Neural-network predictions for real and hypothetical materials (not first-principles results).

Task: estimate the ML-r²SCAN+rVV10 result for GaIMg₂Te₃ (P2₁) (temperature: 300).
Answer: isotope-pure κph at T = 300 K, averaged over directions (BTE, r2SCAN) 2.04 W/(m K)

Q: What does ML-r²SCAN+rVV10 give for AlCuS₄Sn (P4₁22) (temperature: 300)?
A: The isotope-pure κph at T = 300 K, averaged over directions (BTE, r2SCAN) is 5.8 W/(m K).